Surrogate-model predictions

At the ML-predicted HSE06 level, Cl on C's site next to Sc on Si's site in 4H-SiC shows a fixed-charge binding energy (q = -2) of 0.78 eV.
At the ML-HSE06 level, substitutional Nb on the Hf sublattice next to a Se atom occupying an O site in monoclinic HfO2 (space group P21/c) shows a binding energy (positive if they attract) (Nb_Hf(+1) + Se_O(+6) → Nb_Hf–Se_O(+7)) of -1.13 eV.